Estimated by a model fitted to DFT

At the ML-estimated r2SCAN level, Pt interstitial in the +1 charge state in tetragonal ZrO2 shows an energy barrier for diffusion (excluding formation) of 1.76 eV.

According to ML-predicted r2SCAN, interstitially diffusing Cu with charge 0 in zinc-blende GaAs has a migration energy of 0.3 eV.

At the ML-predicted HSE06 level, Ge_i in the -2 charge state in θ-Al2O3 shows a migration energy of 0.63 eV.

At the estimated HSE06 level, the +3 state of Br_As + V_As complex in zinc-blende AlAs shows a migration barrier of 2.54 eV.

According to surrogate HSE06, Co(Si) diffusing via V(Si) carrying total charge 0 in SiC (3C) has a migration barrier of 4.31 eV.

According to estimated r2SCAN, the +2 state of interstitially diffusing C in La2O3 (hexagonal) has a migration barrier of 1.34 eV.

At the ML-estimated r2SCAN level, the +3 state of Ag atom at an interstitial site in TiO2 in P42/mnm (rutile) shows a migration barrier of 0.71 eV.

At the estimated HSE06 level, migration of interstitial titanium in ZnTe in F-43m (zinc-blende, charge +4) shows a rate-limiting migration barrier of 1.57 eV.